Estimates from a network trained on simulations for possibly hypothetical materials (not simulated directly):

Task: estimate the ML-r2SCAN+rVV10 with HSE06 band edges result for a tetragonal AuI (001)/tetragonal GeO₂ (100) stack, fit 2.
Answer: valence band offset of AuI with respect to GeO₂ 3.8 eV

Q: What does ML-r2SCAN+rVV10 with HSE06 band edges give for an orthorhombic TlI (010)/cubic InP (100) stack?
A: The valence band offset of TlI with respect to InP is -0.6 eV.

Task: estimate the ML-r2SCAN+rVV10 with HSE06 band edges result for a cubic CdF₂ (111)/rhombohedral YI₃ (0001) stack.
Answer: valence band offset of CdF₂ with respect to YI₃ -2.6 eV

Q: What does ML-r2SCAN+rVV10 with HSE06 band edges give for P63/mmc MoS2(0001) on Pmn21 Cu3AsS4(110)?
A: The valence band offset of MoS₂ with respect to Cu₃AsS₄ is -0.3 eV.

Task: estimate the ML-r2SCAN+rVV10 with HSE06 band edges result for a hexagonal LaBr₃ (101̄0)/cubic InP (100) stack.
Answer: valence band offset of LaBr₃ with respect to InP -2.3 eV

Q: What does ML-r2SCAN+rVV10 with HSE06 band edges give for a cubic CaTe (100)/tetragonal Bi₂O₂Se (112) stack?
A: The valence band offset of CaTe with respect to Bi₂O₂Se is 1.0 eV.

Task: estimate the ML-r2SCAN+rVV10 with HSE06 band edges result for a tetragonal CaMoO₄ (001)/tetragonal ScPO₄ (100) stack.
Answer: valence band offset of CaMoO₄ with respect to ScPO₄ -0.1 eV

Task: estimate the ML-r2SCAN+rVV10 with HSE06 band edges result for an orthorhombic Sb₂S₃ (100)/trigonal Mg₄Ta₂O₉ (0001) stack.
Answer: valence band offset of Sb₂S₃ with respect to Mg₄Ta₂O₉ 0.8 eV

Q: What does ML-r2SCAN+rVV10 with HSE06 band edges give for a cubic Si (110)/cubic Na₂S (110) stack, fit 2?
A: The valence band offset of Si with respect to Na₂S is 2.7 eV.

Task: estimate the ML-r2SCAN+rVV10 with HSE06 band edges result for a tetragonal HfO₂ (001)/cubic Cu₃TaSe₄ (110) stack.
Answer: valence band offset of HfO₂ with respect to Cu₃TaSe₄ -3.6 eV

Q: What does ML-r2SCAN+rVV10 with HSE06 band edges give for a tetragonal BaTiO₃ (100)/orthorhombic SrCO₃ (100) stack?
A: The valence band offset of BaTiO₃ with respect to SrCO₃ is 0.6 eV.

Task: estimate the ML-r2SCAN+rVV10 with HSE06 band edges result for a cubic CaS (100)/cubic CdTe (110) stack.
Answer: valence band offset of CaS with respect to CdTe -0.8 eV

Task: estimate the ML-r2SCAN+rVV10 with HSE06 band edges result for a rhombohedral ZnCO₃ (101̄4)/orthorhombic Sr₃As₄ (010) stack, fit 2.
Answer: valence band offset of ZnCO₃ with respect to Sr₃As₄ -3.7 eV

Q: What does ML-r2SCAN+rVV10 with HSE06 band edges give for an orthorhombic Bi₂GeO₅ (110)/chalcopyrite MgGeAs₂ (110) stack?
A: The valence band offset of Bi₂GeO₅ with respect to MgGeAs₂ is -2.6 eV.

Q: What does ML-r2SCAN+rVV10 with HSE06 band edges give for P4/nmm BiOCl(001) on Fm-3m PbS(111)?
A: The valence band offset of BiOCl with respect to PbS is -3.9 eV.

Q: What does ML-r2SCAN+rVV10 with HSE06 band edges give for an orthorhombic AlInN₂ (100) [wurtzite (11-20)]/α-AlAsO₄ (0001) stack?
A: The valence band offset of AlInN₂ with respect to AlAsO₄ is 3.1 eV.

Q: What does ML-r2SCAN+rVV10 with HSE06 band edges give for a B1 KI (100)/cubic Ge (100) stack?
A: The valence band offset of KI with respect to Ge is -2.7 eV.

Q: What does ML-r2SCAN+rVV10 with HSE06 band edges give for a rhombohedral AlF₃ (101̄4)/cubic GaP (110) stack?
A: The valence band offset of AlF₃ with respect to GaP is -6.8 eV.

Q: What does ML-r2SCAN+rVV10 with HSE06 band edges give for a cubic InP (100)/triclinic Te₃SeO₈ (001) stack, fit 2?
A: The valence band offset of InP with respect to Te₃SeO₈ is 2.3 eV.

Task: estimate the ML-r2SCAN+rVV10 with HSE06 band edges result for P-4m2 InGaAs2(112) [zincblende (110)] on P21/m V2O5(001).
Answer: valence band offset of InGaAs₂ with respect to V₂O₅ 2.4 eV

Task: estimate the ML-r2SCAN+rVV10 with HSE06 band edges result for a cubic ZnS (110)/cubic MgS (100) stack.
Answer: valence band offset of ZnS with respect to MgS 0.2 eV

Q: What does ML-r2SCAN+rVV10 with HSE06 band edges give for a cubic SrMnO₃ (100)/cubic Ge (100) stack?
A: The valence band offset of SrMnO₃ with respect to Ge is -1.8 eV.

Q: What does ML-r2SCAN+rVV10 with HSE06 band edges give for a tetragonal Si₃Ge (210) [diamond structure (310)]/rhombohedral CaCN₂ (112̄0) stack, fit 2?
A: The valence band offset of Si₃Ge with respect to CaCN₂ is 2.6 eV.

Q: What does ML-r2SCAN+rVV10 with HSE06 band edges give for a cubic PbS (100)/tetragonal CsN₃ (110) stack?
A: The valence band offset of PbS with respect to CsN₃ is 1.4 eV.

Task: estimate the ML-r2SCAN+rVV10 with HSE06 band edges result for an orthorhombic AlGaN₂ (010) [wurtzite (10-10)]/hexagonal CuAlO₂ (101̄0) stack.
Answer: valence band offset of AlGaN₂ with respect to CuAlO₂ -0.7 eV

Task: estimate the ML-r2SCAN+rVV10 with HSE06 band edges result for a cubic PbS (100)/orthorhombic InS (101) stack.
Answer: valence band offset of PbS with respect to InS 0.7 eV

Task: estimate the ML-r2SCAN+rVV10 with HSE06 band edges result for P-3m1 CaZn2As2(0001) on P212121 ZnO2H2(001).
Answer: valence band offset of CaZn₂As₂ with respect to ZnO₂H₂ 3.5 eV

Task: estimate the ML-r2SCAN+rVV10 with HSE06 band edges result for Pnma YFeO3(001) on Fm-3m NaCl(100).
Answer: valence band offset of YFeO₃ with respect to NaCl 1.6 eV

Q: What does ML-r2SCAN+rVV10 with HSE06 band edges give for Pnma CaTiO3(010) on P42/mnm SnO2(100)?
A: The valence band offset of CaTiO₃ with respect to SnO₂ is 0.4 eV.

Task: estimate the ML-r2SCAN+rVV10 with HSE06 band edges result for a palmierite-type Ba₃V₂O₈ (0001)/orthorhombic Ca₃GeO (011) stack, fit 4.
Answer: valence band offset of Ba₃V₂O₈ with respect to Ca₃GeO -5.0 eV

Q: What does ML-r2SCAN+rVV10 with HSE06 band edges give for a trigonal SiO₂ (101̄0)/cubic SrSe (100) stack?
A: The valence band offset of SiO₂ with respect to SrSe is -3.1 eV.

Q: What does ML-r2SCAN+rVV10 with HSE06 band edges give for an orthorhombic Ag₂GeO₃ (010)/tetragonal CuBSe₂ (110) stack?
A: The valence band offset of Ag₂GeO₃ with respect to CuBSe₂ is -0.7 eV.